Estimated by a model fitted to DFT

ceria (CeO2) (Fm-3m), defect pair of aluminum at the cerium position and gallium at the cerium position (Al_Ce–Ga_Ce) by ML-estimated HSE06 (remark: shallow levels aren't counted) -> (2+/+) level relative to the valence band maximum 0.74 eV
wurtzite gallium nitride (P63mc), defect pair of lithium at the gallium position and molybdenum at the gallium position (Li_Ga–Mo_Ga) by ML-HSE06 -> pairing energy (neutral defects, positive means attraction) 4.39 eV
3C-SiC (F-43m), Br on C's site next to a vacancy of Si by surrogate HSE06 -> pairing energy (neutral defects, positive means attraction) 5.76 eV
rutile tin dioxide, defect pair of carbon at an interstitial site and sodium at an interstitial site (C_i–Na_i) by surrogate HSE06 -> pairing energy (C_i^{2+} + Na_i^{+} → (C_i-Na_i)^{3+}, positive means attraction) -0.37 eV
Cu2O (Pn-3m), In on Cu's site next to a vacancy of Cu by ML-predicted HSE06 -> pairing energy (neutral defects, positive means attraction) 1.76 eV
cubic ordered Si0.5Ge0.5 (F-43m), migration of the sulfur interstitial, ordered zinc-blende, q = -2 by ML-estimated r2SCAN -> migration barrier 1.19 eV
alpha-SnO (P4/nmm), Hf on Sn's site next to interstitial H by ML-HSE06 -> pairing energy (Hf_Sn^{0} + H_i^{+} → (Hf_Sn-H_i)^{+}, positive means attraction) 0.15 eV
zincite (zinc oxide), defect pair of fluorine at the oxygen position and zirconium at the zinc position (F_O–Zr_Zn) by estimated HSE06 -> pairing energy (EF at the VBM, positive means attraction) -1.17 eV